Surrogate-model predictions for real and hypothetical materials.

Q: What does ML-r²SCAN with HSE06 band edges give for a Ga dopant on a Be site (GaBe) in Be2SnSiAs4 [I-4] (Δμ at the growth limit of lowest defect ΔHf) (remark: further charges may be stable)?
A: The E_form (EF at midgap) is 0.32 eV.

Task: estimate the ML-r²SCAN+rVV10 with HSE06 band edges result for a C dopant on a Te site (CTe) in copper gallium ditelluride [I-42d] (Δμ at the growth limit of lowest defect ΔHf) (remark: further charges may be stable).
Answer: E_form (EF at midgap) 2.80 eV

Task: estimate the ML-r²SCAN+rVV10 with HSE06 band edges result for Se on Te's site in Mg4Te3Se [R3m] (in the growth that favours it most) (remark: further charges may be stable).
Answer: E_form (EF at midgap) 0.05 eV

Task: estimate the ML-r²SCAN with HSE06 band edges result for a Si dopant on a B site (SiB) in barium aluminum borate difluoride [P-62c] (Δμ at the growth limit of lowest defect ΔHf) (remark: further charges may be stable).
Answer: E_form (EF at midgap) 1.00 eV

Q: What does ML-r²SCAN with HSE06 band edges give for a Se-on-Si antisite defect (SeSi) in olivine-type Mg2SiSe4 (Δμ at the growth limit of lowest defect ΔHf) (remark: further charges may be stable)?
A: The E_form (EF at midgap) is 1.74 eV.

Q: What does ML-r²SCAN with HSE06 band edges give for a vanadium dopant on a Mg site in ordered MgSe0.5S0.5 [P3m1] (Δμ at the growth limit of lowest defect ΔHf) (remark: further charges may be stable)?
A: The E_form (EF at midgap) is 1.03 eV.

Q: What does ML-r²SCAN+rVV10 with HSE06 band edges give for a Sb-on-Te antisite defect (SbTe) in Ca2Cu2Sb4Te9 [C2/m] (Δμ at the growth limit of lowest defect ΔHf) (remark: further charges may be stable)?
A: The E_form (EF at midgap) is 0.34 eV.

Q: What does an ML model of the study of a defect (r²SCAN, against HSE06's band edges) give for Ag in an interstitial position (Ag_i) in palladium monoselenide [P4_2/mbc] (remark: further charges may be stable)?
A: The ΔHf of the defect at EF = E_VBM + Eg/2 in its most favorable growth limit is 0.55 eV.

Task: estimate the ML model of the study of a defect (r²SCAN, against HSE06's band edges) result for a Ti dopant on a Ta site (TiTa) in Cu3TaSe2S2 [Cmm2] (remark: further charges may be stable).
Answer: ΔHf of the defect at EF = E_VBM + Eg/2 in its most favorable growth limit -0.21 eV

Task: estimate the ML model of the study of a defect (r²SCAN+rVV10, against HSE06's band edges) result for a C dopant on a S site (CS) in tungsten disulphide [P6_3/mmc] (remark: further charges may be stable).
Answer: ΔHf of the defect at EF = E_VBM + Eg/2 in its most favorable growth limit 2.48 eV

Q: What does ML-r²SCAN with HSE06 band edges give for a native P interstitial (P_i) in LiHoCdP2 [Fmm2] (Δμ at the growth limit of lowest defect ΔHf) (remark: further charges may be stable)?
A: The E_form (EF at midgap) is 2.07 eV.

Task: estimate the ML-r²SCAN with HSE06 band edges result for H vacancy in Na2(OH)Cl [P21/m] (in the growth that favours it most) (remark: further charges may be stable).
Answer: E_form (EF at midgap) 1.14 eV

Q: What does ML-r²SCAN with HSE06 band edges give for a Mo-on-Na antisite defect (MoNa) in NaInMo2O8 [P-1] (Δμ at the growth limit of lowest defect ΔHf) (remark: further charges may be stable)?
A: The E_form (EF at midgap) is 1.12 eV.

Task: estimate the ML-r²SCAN+rVV10 with HSE06 band edges result for Nb on Mo's site in MoSeS [P-3m1] (in the growth that favours it most) (remark: further charges may be stable).
Answer: E_form (EF at midgap) -0.33 eV

Task: estimate the ML-r²SCAN with HSE06 band edges result for a N dopant on a S site (NS) in ZnCoS2 [P-4m2] (Δμ at the growth limit of lowest defect ΔHf) (remark: further charges may be stable).
Answer: E_form (EF at midgap) 1.97 eV

Q: What does ML-r²SCAN with HSE06 band edges give for F on Se's site in Cu2HgGeSeS3 [Cm] (in the growth that favours it most) (remark: further charges may be stable)?
A: The E_form (EF at midgap) is 0.83 eV.